Output of a DFT surrogate (not calculations).

Pb8Fe2Ru2O13 (C2/m, #12) by ML-r2SCAN+U => highest LO phonon frequency at Γ 708 cm^-1